# Predictions of a model fitted to DFT for materials that may not exist

With ML-DFT-PBEsol, we obtain for Ca2HgF6 (No. 162) a bulk elastic modulus of 73 GPa.
With ML-r²SCAN+rVV10, we obtain for NbTe3 (No. 11) a bulk elastic modulus of 37.4 GPa.
With ML-DFT-r2SCAN, we obtain for Cr4Ga16Ir5Ru15 (No. 123) a bulk elastic modulus of 232 GPa.
Calculations on Ca3Ni4Nb(SO4)8 (No. 2) with ML-r²SCAN+U yield a bulk elastic modulus of 65 GPa.
With ML-DFT-r2SCAN, we obtain for SrNiGe2 (R-3m) a bulk elastic modulus of 76 GPa.
Calculations on Y3Ni2IrGe3 (No. 189) with ML-DFT-r2SCAN yield a bulk elastic modulus of 120 GPa.
With ML-DFT-r2SCAN, we obtain for Co3NiAl2Si2 (Pn-3m) a bulk elastic modulus of 207 GPa.
Calculations on V7Cd2Ag (No. 166) with ML-r²SCAN+rVV10 yield a bulk elastic modulus of 118 GPa.
With ML-DFT-r2SCAN, we obtain for Ca5Rh4Au (P4/mmm) a bulk elastic modulus of 70 GPa.
Calculations on Sc3AsN (Cmcm) with ML-DFT-r2SCAN yield a bulk elastic modulus of 121 GPa.
With ML-DFT-r2SCAN, we obtain for Pt4CoAl3 (No. 146) a bulk elastic modulus of 204 GPa.
With ML-DFT-r2SCAN, we obtain for BaLa2Co2Cu8Pd7 (No. 115) a bulk elastic modulus of 112 GPa.